Q: What does ML-r2SCAN give for Ca2Pt3Al4Ge (space group P-4m2)?
A: The reflectance (633 nm) is 66.2 %.

Q: What does ML-r2SCAN give for BaPd3 (space group Pm-3m)?
A: The reflectance (633 nm) is 43.6 %.